Output of a DFT surrogate for materials that may not exist (not calculations).

- amorphous Se₀.₆₇Sb₀.₁₉As₀.₁₄: ML-HSE06 (remark: a learned potential made the glass) estimated bandgap without tail states 1.72 eV
- amorphous Te₀.₆₄Ge₀.₂₉As₀.₀₇: ML-r2SCAN+D3 (remark: a learned potential made the glass) estimated bandgap without tail states 0.93 eV
- amorphous S₀.₅₆As₀.₂₇Se₀.₁₇: ML-HSE06 (remark: a learned potential made the glass) estimated bandgap without tail states 2.63 eV
- amorphous Te₀.₃₁Ge₀.₂₆Si₀.₂₂Se₀.₂₁: ML-HSE06 (remark: a learned potential made the glass) estimated bandgap without tail states 1.68 eV
- amorphous As₀.₆₅Te₀.₂₇Se₀.₀₈: ML-r2SCAN+D3 (remark: a learned potential made the glass) estimated bandgap without tail states 1.16 eV
- amorphous Te₀.₄₃Se₀.₂₄Ge₀.₁₈Sb₀.₁₅: ML-r2SCAN+D3 (remark: a learned potential made the glass) estimated bandgap without tail states 1.15 eV
- amorphous Al₀.₈₉Ti₀.₁₁Ox: ML-HSE06 (remark: a learned potential made the glass) estimated Eg (with band tails) 4.50 eV
- amorphous As₀.₅₃S₀.₂₄Ga₀.₂₃: ML-r2SCAN+D3 (remark: a learned potential made the glass) estimated bandgap without tail states 1.60 eV
- amorphous lanthanum silicon yttrium oxynitride (La₀.₅₈Si₀.₃₃Y₀.₀₉O₁.₀₅₂N₀.₄₀₉): ML-HSE06 (remark: a learned potential made the glass) estimated Eg (with band tails) 3.91 eV
- amorphous Y₀.₅₉Al₀.₃₁Si₀.₁Ox: ML-r2SCAN (remark: a learned potential made the glass) estimated Eg (with band tails) 4.27 eV
- amorphous La57Se29Cu14 oxynitride with 37% N: ML-HSE06 (remark: a learned potential made the glass) estimated Eg (with band tails) 3.28 eV
- amorphous Mg57Si43 oxynitride with 8% N: ML-HSE06 (remark: a learned potential made the glass) estimated Eg (with band tails) 4.59 eV
- amorphous Ge12As14S38Te36: ML-r2SCAN+D3 (remark: a learned potential made the glass) estimated bandgap without tail states 1.39 eV
- amorphous S₀.₆₈Sb₀.₁₇Si₀.₁₅: ML-HSE06 (remark: a learned potential made the glass) estimated bandgap without tail states 2.79 eV
- amorphous Sb₀.₆₈Ga₀.₁₅Te₀.₀₉S₀.₀₈: ML-HSE06 (remark: a learned potential made the glass) estimated bandgap without tail states 1.29 eV
- amorphous S₀.₆₅Ga₀.₂₂As₀.₁₃: ML-HSE06 (remark: a learned potential made the glass) estimated bandgap without tail states 2.50 eV
- amorphous Ga68La25Sr7 oxide: ML-r2SCAN (remark: a learned potential made the glass) estimated Eg (with band tails) 3.57 eV
- amorphous Ge₀.₄As₀.₂₄Te₀.₂Se₀.₁₆: ML-r2SCAN+D3 (remark: a learned potential made the glass) estimated bandgap without tail states 1.14 eV
- amorphous Te₀.₃₈Si₀.₁₈Sb₀.₁₆Ge₀.₁₄Se₀.₁₄: ML-r2SCAN+D3 (remark: a learned potential made the glass) estimated bandgap without tail states 1.23 eV
- amorphous Si44Al43La13 oxide: ML-HSE06 (remark: a learned potential made the glass) estimated Eg (with band tails) 5.59 eV
- amorphous tellurium yttrium titanium oxynitride (Te₀.₈₉Y₀.₀₇Ti₀.₀₄O₁.₃₅₇N₀.₄₀₅): ML-HSE06 (remark: a learned potential made the glass) estimated Eg (with band tails) 2.80 eV
- amorphous Te₀.₆₂Si₀.₂₄Sb₀.₁₄: ML-HSE06 (remark: a learned potential made the glass) estimated bandgap without tail states 1.66 eV
- amorphous YAlOx (Y:Al = 84:16): ML-r2SCAN (remark: a learned potential made the glass) estimated Eg (with band tails) 4.02 eV
- amorphous Al91Ta6La3 oxide: ML-HSE06 (remark: a learned potential made the glass) estimated Eg (with band tails) 5.28 eV